Machine-learning estimates, not calculations

orthorhombic BaCu2Se2(100) covered by cubic GeTe(100) / estimated r2SCAN+rVV10 / work of separation per unit area 0.83 J m⁻²
I4/mmm TaNi2(001) on Im-3m Nb(110) / estimated r2SCAN+rVV10 / work of separation per unit area 4.52 J m⁻²
orthorhombic PdGe(111) covered by hexagonal Ru(10-10) / estimated r2SCAN+rVV10 / work of separation per unit area 4.05 J m⁻²
trigonal SrZn2P2(10-11) covered by monoclinic Bi2In4S9(100) / estimated r2SCAN+rVV10 / work of separation per unit area 0.44 J m⁻²
cubic Fe(110) covered by monoclinic Pt3Si(110) / estimated r2SCAN+rVV10 / work of separation per unit area 4.41 J m⁻²
cubic C(100) covered by cubic NiO(100) / estimated r2SCAN+rVV10 / work of separation per unit area 1.76 J m⁻²
I4/mmm Sr2TiO4(001) on Pnma SrSnO3(001) / estimated r2SCAN+rVV10 / work of separation per unit area 0.94 J m⁻²
orthorhombic Bi2GeO5(100) covered by orthorhombic Bi2TeO6(010) / estimated r2SCAN+rVV10 / work of separation per unit area 2.72 J m⁻²
orthorhombic Ca2GeO4(101) covered by tetragonal YVO4(100) / estimated r2SCAN+rVV10 / work of separation per unit area 1.24 J m⁻²
Pnma CaZrO3(001) on Pm-3m KHgF3(110) / estimated r2SCAN+rVV10 / work of separation per unit area 1.68 J m⁻²
Pm-3m ThTe(100) on Fd-3m LuRh2(110) / estimated r2SCAN+rVV10 / work of separation per unit area 4.76 J m⁻²
hexagonal Hf(10-11) covered by tetragonal Zr5Te4(110) / estimated r2SCAN+rVV10 / work of separation per unit area 2.01 J m⁻²
I4/mmm ZrH2(112) on I4/mmm VNi3(112) / estimated r2SCAN+rVV10 / work of separation per unit area 3.35 J m⁻²
hexagonal MoN(10-10) covered by tetragonal MnAl(001) / estimated r2SCAN+rVV10 / work of separation per unit area 3.86 J m⁻²
cubic LaPb3(100) covered by hexagonal BaAg5(0001) / estimated r2SCAN+rVV10 / work of separation per unit area 1.42 J m⁻²
cubic PbF2(110) covered by cubic MgCu2(110) / estimated r2SCAN+rVV10 (remark: this method failed a lab check: work of separation) / work of separation per unit area 1.23 J m⁻²